| crystal | theory | remark | work of separation per unit area [J/m^2] |
|---|---|---|---|
| MgB9N (01-15) (R-3m) deposited on SrZrO3 (100) (Pm-3m) | ML-r2SCAN+rVV10 | this method failed a lab check | 2.20 |
| Ir4Si5 (001) (P2_1/m) deposited on SiC2N4 (100) (Pn-3m) | ML-r2SCAN+rVV10 | this method failed a lab check | 1.55 |
| SrSe (100) (Fm-3m) deposited on Mg2SiO4 (010) (Pnma) | ML-r2SCAN+rVV10 | this method failed a lab check | 0.95 |
| AlB2 (0001) (P6/mmm) deposited on Ti2GaN (0001) (P6_3/mmc) | ML-r2SCAN+rVV10 | this method failed a lab check | 6.14 |
| GaN (110) (F-43m) deposited on Sr4As2O (001) (I4/mmm) | ML-r2SCAN+rVV10 | this method failed a lab check | 1.15 |
| ScPt (111) (Pm-3m) deposited on KPrTe2 (10-14) (R-3m) | ML-r2SCAN+rVV10 | this method failed a lab check | 1.22 |
| HgIn (01-12) (R-3m) deposited on BaSi2O5 (100) (Pnma) | ML-r2SCAN+rVV10 | this method failed a lab check | 0.43 |
| BN (110) (F-43m) deposited on TmAu (111) (Pm-3m) | ML-r2SCAN+rVV10 | this method failed a lab check | 1.69 |
| YSi2 (103) (I4_1/amd) deposited on GeS (100) (Pnma) | ML-r2SCAN+rVV10 | this method failed a lab check | 0.54 |
| InGaO3 (0001) (P6_3/mmc) deposited on Ir (111) (Fm-3m) | ML-r2SCAN+rVV10 | this method failed a lab check | 1.77 |
| RuAl (110) (Pm-3m) deposited on AgInS2 (101) (I-42d) | ML-r2SCAN+rVV10 | this method failed a lab check | 2.02 |
| LaP (100) (Fm-3m) deposited on TiCoSb (100) (F-43m) | ML-r2SCAN+rVV10 | this method failed a lab check | 1.92 |